Estimates for ideal, clean interfaces

## Fd-3m C(111) on R-3m SrNiF6(11-20)
ML-r2SCAN+rVV10 results
work of separation: 1.78 J m⁻²

## trigonal HfTe2 (0001)/orthorhombic CaAg (010) interface
ML-r2SCAN+rVV10 results
work of separation: 1.03 J m⁻²

## Cu3Au-type NbIr3 (100)/orthorhombic IrGe (001) interface
ML-r2SCAN+rVV10 results
work of separation: 4.31 J m⁻²

## orthorhombic Mo2C (111)/C11b TaNi2 (001) interface
ML-r2SCAN+rVV10 results
work of separation: 4.55 J m⁻²